Sc3RuC4 contact on Cd2SeTe(001); ML-r²SCAN; interface energy -0.77 J/m²